{"compound": "Se3ZnZr", "space_group": "P-3m1", "method": "ML-r2SCAN+rVV10", "κL (avg., isotopically pure, 300 K, r2SCAN-BTE) [W/m·K]": 2.81}
{"compound": "AsCuS2Se2", "space_group": "I-4m2", "method": "ML-r²SCAN", "κL (avg., isotopically pure, 300 K, r2SCAN-BTE) [W/m·K]": 2.34}